Machine-learning estimates for possibly hypothetical materials.

BaAgInAl2 [I-4m2] was studied in ML-DFT (r2SCAN), where its formation enthalpy with spin-orbit coupling equals -0.33 eV atom⁻¹.
Within ML-r2SCAN+U, BaRuF6 [I4/mmm] is found to have a formation enthalpy with spin-orbit coupling of -2.87 eV atom⁻¹.
Ti2IrPdFe2Ga2 [P-4m2] was studied in ML-DFT (r2SCAN), where its formation enthalpy with spin-orbit coupling equals -0.51 eV atom⁻¹.
Y6RhSb2 [P-62m] was studied in ML-r2SCAN+rVV10, where its formation enthalpy with spin-orbit coupling equals -0.88 eV atom⁻¹.